1. amorphous (HfO$_2$)$_{0.52}$(WO$_3$)$_{0.39}$(SiO$_2$)$_{0.09}$: ML-r²SCAN+rVV10 (remark: a learned potential made the glass) E$_{form}$ -2.96 eV per atom
2. Bi$_4$Pt$_3$RhSr$_2$ in P-4m2, neutral vacancy on the Pt sublattice (V$_{\mathrm{Pt}}$), platinum chemical potential at its upper limit: ML-r²SCAN+rVV10 E$_f$ 0.43 eV
3. AlP(110) with a Ni$_2$Ga$_3$ overlayer: ML-r²SCAN interface energy 1.30 J m-2
4. amorphous (La$_2$O$_3$)$_{0.47}$(Al$_2$O$_3$)$_{0.31}$(Ta$_2$O$_5$)$_{0.22}$: an ML model of a learned potential density (d) 5.95 g/cm³
5. (20-21) ZrSc$_3$Ge$_2$C$_2$ surface in P3m1: ML-r²SCAN specific surface energy 1.57 J m-2
6. amorphous Ga$_8$Ge$_{42}$As$_{17}$S$_{33}$: an ML model of a learned potential density (d) 4.10 g/cm³
7. CoAsO in P2$_1$3: ML-r²SCAN electron band mass 3.1 m_0
8. In$_3$Y$_2$N$_5$ in P2/m: ML-r²SCAN electron band mass 0.184 m_0
9. RhOI in C2/m: ML-HSE predicted band gap 1.59 eV
10. amorphous (Al$_2$O$_3$)$_{0.681}$(HfO$_2$)$_{0.185}$(SiO$_2$)$_{0.134}$: ML-r²SCAN+rVV10 (remark: a learned potential made the glass) mass per unit volume 4.01 g/cm³
11. crystalline Zr$_3$TaC$_4$ gate on HfO$_2$, with 7 O/nm² at the interface: ML-r²SCAN (remark: a learned potential made the glass; this method failed a lab check) effective work function of the metal on the dielectric 3.72 eV
12. amorphous Ge83Ta14Sc3 oxynitride with 34% N: ML-HSE (remark: a learned potential made the glass) predicted band gap E$_g$ including band-tail states 3.37 eV